Approximate values: calculated results with some random noise added.

For gold diffusing interstitially in aluminium nitride (+1 charge state), the migration barrier in the (0 0 1) plane at the approximate HSE06 hybrid DFT level of theory is about 0.89 eV.
With approximate HSE06 hybrid DFT, the pair binding energy (> 0 is attractive) for neutral defects for the germanium–vacancy pair in elemental silicon is about 0.34 eV.
What does approximate r2SCAN meta-GGA give for the migration barrier for 3D percolation of antimony diffusing interstitially in strontium titanium trioxide (I4/mcm, tetragonal, tetragonal, +5 charge state)? about 3.9 eV.
For the In<sub>0.125</sub>Al<sub>0.0625</sub>Ga<sub>0.8125</sub>Sb/In<sub>0.875</sub>Al<sub>0.0625</sub>Ga<sub>0.0625</sub>As heterojunction (substrate: GaSb(001)), approximate HSE06+SOC gives the valence band step from In<sub>0.875</sub>Al<sub>0.0625</sub>Ga<sub>0.0625</sub>As to In<sub>0.125</sub>Al<sub>0.0625</sub>Ga<sub>0.8125</sub>Sb as about 0.6 eV.
With the approximate r2SCAN meta-GGA functional, the energy of the lowest-lying structure found with net charge 0 and pair distance 3.61 Å, referenced to the closest pair for a pair made of a substitutional aluminum impurity at the zirconium site and a substitutional fluorine impurity at the oxygen site in monoclinic zirconium(IV) oxide (P2<sub>1</sub>/c, monoclinic) works out to about 0.5 eV.
Going by approximate HSE06 hybrid DFT, the segregation energy from bulk Ge for Si_Ge at the GaAs/Ge(110) heterointerface (1.46×10¹⁴ atoms/cm²) should be -0.1 eV.
